Zn2(CH2O2N)(BO3) in Ama2 was studied in ML-r²SCAN, where its formation energy per atom equals -1.43 eV/atom.

Within ML-r²SCAN, Ti3Fe2Al3 in Pmmm is found to have a formation energy per atom of -0.31 eV/atom.

amorphous B24Te43Se24S9 was studied in ML-r2SCAN+rVV10 (remark: a learned potential made the glass), where its formation energy E_f equals -0.13 eV/atom.

Within ML-r2SCAN with HSE06 band edges, Pt3Sn deposited on GaP (001) (remark: this method failed a lab check) is found to have an n-type SBH of 1.28 eV.